Calculated results with some random noise added

Crystal, Symmetry, System, Method, Remark, Result
4H-SiC, P63mc, As on Si's site next to a vacancy of Si, approximate HSE06, As_Si–v_Si can rearrange into a lower defect; v_Si can rearrange into a lower defect, association energy for As(Si)^{+} + V(Si)^{3-} ⇌ (As(Si)-V(Si))^{2-} (positive means attraction) 1.42 eV
monoclinic HfO2, -, strontium-tin pair (SrHf–SnHf), approximate HSE06, the host may rearrange around Sn_Hf–Sr_Hf(0); the host may rearrange around Sr_Hf(0), association energy for neutral defects (positive means attraction) 0.38 eV